A Co-on-Sb substitution in YSbSe3 (space group P21/m) was studied in ML-r2SCAN+rVV10 with HSE06 band edges (remark: further charges may be stable), where its E(0/-) - E_VBM equals 0.29 eV. A Ge-on-Bi substitution in strontium bismuth oxide Sr2Bi2O7 (space group Imma) was studied in ML-r2SCAN with HSE06 band edges (remark: further charges may be stable), where its E(0/-) - E_VBM equals 0.98 eV. Within ML-r2SCAN+rVV10 with HSE06 band edges, a Rb vacancy in VAg2RbSe3S (space group C2) (remark: further charges may be stable) is found to have an E(0/-) - E_VBM of 0.10 eV. Within ML-HSE06, a Fe-on-Ni substitution in barium nickel oxide BaNiO2 (space group Cmcm) (remark: further charges may be stable) is found to have an E(0/-) - E_VBM of 2.13 eV. Within ML-DD-RSH-CAM, a Li-on-Sr substitution in Ce2SrSi3Te10 (space group P-1) (remark: further charges may be stable) is found to have an E(0/-) - E_VBM of 0.52 eV. A Li-on-Hg substitution in copper mercury gallium sulfide CuHg2GaS4 (space group I-4) was studied in ML-HSE06 (remark: further charges may be stable), where its E(0/-) - E_VBM equals 0.03 eV. A Mn-on-Ti substitution in titanium vanadium molybdenum oxide TiV2MoO10 (space group Pc) was studied in ML-r2SCAN with HSE06 band edges (remark: further charges may be stable), where its E(0/-) - E_VBM equals 2.34 eV. Within ML-HSE06, As on F's site in Li3AlF6 (space group Pna21) (remark: further charges may be stable) is found to have an E(0/-) - E_VBM of 6.26 eV. Within ML-HSE06, a Ga-on-Si antisite in Ga2BaSi2O8 (space group P21/c) (remark: further charges may be stable) is found to have an E(0/-) - E_VBM of 1.34 eV. Within ML-r2SCAN with HSE06 band edges, Li on Ca's site in CaIn2O4 (space group Fd-3m) (remark: further charges may be stable) is found to have an E(0/-) - E_VBM of 1.13 eV. S on F's site in ZnF2 (space group P42/mnm) was studied in ML-r2SCAN with HSE06 band edges (remark: further charges may be stable), where its E(0/-) - E_VBM equals 3.60 eV. Within ML-DD-RSH-CAM, a Ba-on-Cs substitution in CsOH·3H2O (space group P21/c) (remark: further charges may be stable) is found to have an E(0/-) - E_VBM of 8.86 eV. A N-on-K substitution in K3AuSn4 intermetallic (space group Pmmn) was studied in ML-HSE06 (remark: further charges may be stable), where its E(0/-) - E_VBM equals 0.65 eV. Interstitial S in Zn3WS4 (space group Pmn21) was studied in ML-DD-RSH-CAM (remark: further charges may be stable), where its E(0/-) - E_VBM equals 1.35 eV. Within ML-r2SCAN with HSE06 band edges, a Sb-on-Te substitution in MgSr2TeO6 (space group C2/m) (remark: further charges may be stable) is found to have an E(0/-) - E_VBM of 1.08 eV. A Li-on-Mg substitution in MgTiO3 (magnesium titanate) (space group R3c) was studied in ML-r2SCAN with HSE06 band edges (remark: further charges may be stable), where its E(0/-) - E_VBM equals 0.98 eV. Within ML-r2SCAN with HSE06 band edges, a vanadium-on-Mg substitution in strontium magnesium platinum oxide Sr3MgPtO6 (space group R-3c) (remark: further charges may be stable) is found to have an E(0/-) - E_VBM of 3.54 eV. Within ML-r2SCAN with HSE06 band edges, a Sn-on-As substitution in tetragonal Cu3AsS4 (remark: further charges may be stable) is found to have an E(0/-) - E_VBM of 0.01 eV. A Sc-on-Mg substitution in MgGeO3 (magnesium metagermanate) (space group R-3) was studied in ML-HSE06 (remark: further charges may be stable), where its E(0/-) - E_VBM equals 5.70 eV. Within ML-r2SCAN with HSE06 band edges, a Cu-on-K antisite in potassium copper indium oxide KCuIn2O4 (space group P-3m1) (remark: further charges may be stable) is found to have an E(0/-) - E_VBM of 2.23 eV. Within ML-DD-RSH-CAM, interstitial O in Sc3YK4Se8O32 (space group P-3m1) (remark: further charges may be stable) is found to have an E(0/-) - E_VBM of 5.23 eV. A N-on-S substitution in Ga3Te2S (space group Cm) was studied in ML-HSE06 (remark: further charges may be stable), where its E(0/-) - E_VBM equals 0.12 eV. A W-on-Y substitution in neodymium yttrium scandium oxide NdYSc2O6 (space group Pm) was studied in ML-HSE06 (remark: further charges may be stable; 4f levels left out), where its E(0/-) - E_VBM equals 4.72 eV. A S vacancy in ordered MgTe0.5S0.5 (space group I-42d) was studied in ML-HSE06 (remark: further charges may be stable), where its E(0/-) - E_VBM equals 3.28 eV.